Rough figures, taken from calculations and perturbed at random.

For the Ga dopant occupying Si site 1 in layer 2 of an amorphous Ti0.50(Si,Ge)0.50 contact to Si0.5Ge0.5 (2 Ge and 2 Si nearest neighbors, sample 14), approximate r²SCAN (VASP, relaxed) gives the segregation energy from the bulk as about -0.60 eV.
Property: segregation energy from the bulk; system: P for Ge in the film (site 3, with 1 Ti and 3 Ge as neighbours) at a contact of amorphous Ti0.50(Si,Ge)0.50 on Si0.5Ge0.5, sample 11; approximate r²SCAN (VASP, unrelaxed, k points: 4) value: about -1.04 eV.
Method: approximate HSE06+SOC; property: segregation energy from the bulk; structure: P for Si in the film (site 9, with 6 Ti and 3 Si as neighbours) at a contact of amorphous Ti0.50Si0.50 on Si, sample 1; value: about -1.2 eV.
Property: segregation energy from the bulk; system: the arsenic impurity occupying silicon site 3 in plane 3, surrounded by 4 Si, at an amorphous Ni0.50Si0.50 contact on silicon (sample 4); approximate HSE06+SOC value: about -0.5 eV.
With the approximate r²SCAN (Ansatz, on VASP's structure, k points: 4) functional, the segregation energy from the bulk for phosphorus incorporated on the silicon site surrounded by 1 Ni, 2 Ge and 2 Si (plane 2, site 4) in sample 4 of Si0.5Ge0.5 contacted with amorphous Ni0.50(Si,Ge)0.50 works out to about -0.92 eV.
Q: What is the approximate r²SCAN (Ansatz, on VASP's structure, k points: 4) segregation energy from the bulk for the phosphorus impurity occupying silicon site 1 in plane 4, surrounded by 4 Si, at an amorphous Ti0.33Si0.67 contact on silicon (sample 3)? A: about -0.53 eV.
The approximate r²SCAN (Ansatz, unrelaxed, k points: 3) functional places the segregation energy from the bulk for P substituting for Si in the film (site 24, 7 Ti and 2 Si neighbors) of the amorphous Ti0.50Si0.50/Si contact (wide sample 6) at -0.89 eV.
Entry for the gallium impurity occupying silicon site 1 in plane 3, surrounded by 4 Si, at an amorphous Ni0.50Si0.50 contact on silicon (sample 3): approximate HSE06+SOC segregation energy from the bulk = about -0.02 eV.
The table lists the approximate HSE06+SOC segregation energy from the bulk for Sn for Si in plane 5 (site 3, with 4 Si as neighbours) at a contact of amorphous Ni0.50Si0.50 on Si, sample 4 as about -0.21 eV.
For Ga_Si at the a-Ti0.50Si0.50/Si contact (sample 7, plane 2, site 2, neighbours: 1 Ti, 4 Si), we find the approximate r²SCAN (Ansatz, on VASP's structure) segregation energy from the bulk to be about -1.2 eV.
As for Se for Si in plane 2 (site 3, with 1 Ti, 2 Ge and 2 Si as neighbours) at a contact of amorphous Ti0.62(Si,Ge)0.38 on Si0.5Ge0.5, sample 2, the segregation energy from the bulk with approximate r²SCAN (Ansatz, on VASP's structure) comes out at about -1.6 eV.
